Estimates, from a fitted model

For each compound: ML-estimated band gap [electronvolts]; ML-estimated heat of formation [eV/atom]; ML-estimated atomic volume [Å^3]
Na2SSe3SiZn: 3.09 -1.02 23.5
Gd0.08Y3.92TiSe4O4: 0.29 -2.89 19.04
Fe1.16Ga0.84HgSe4: 1.31 -0.46 24.4
NaCd0.8Hg3.2As3: 0.38 -0.10 24.3
Ag2SiGa0.02Sb1.98: 0.57 0.00 23.3
GaRbSe2: 2.71 -1.12 30.2
Ba3CaGe2O6 [P-3m1]: 3.02 -2.63 18.12
AsEuLi2S4: 2.03 -1.32 20.7
NaZn2GaTe4: 1.72 -0.62 29.8
BaO3: 3.66 -1.63 15.58
MoSe1.82S0.08Te0.08: 1.44 -0.75 20.2
Dy2FePbO5: 1.84 -2.70 13.80
Cl6Ga3Pr: 3.50 -1.58 26.5
H4Ni7O24P6: 4.71 -1.94 10.08
Mo0.59W0.41Se2: 1.57 -0.73 20.2
V0.155Si0.83Te0.12S1.88: 1.95 -0.77 24.4
Ti0.85Ge0.15O2: 3.14 -3.07 10.75
Sb0.6Sm1.4Se3: 0.99 -1.53 25.3
Li2CdGe0.4Si0.6S4 [Pmn2_1, orthorhombic]: 3.43 -1.08 20.7
CuErEuSe3 [Pnma, orthorhombic]: 1.75 -1.74 24.1
CsLi3Lu2Se5: 2.39 -1.72 24.9
As2Ba3S3Se5Sn: 1.52 -1.21 28.8
Dy3.6Sc0.4TiSe4O4: 0.28 -2.86 18.75
CuN3Se12Zr2: 1.41 -0.34 24.3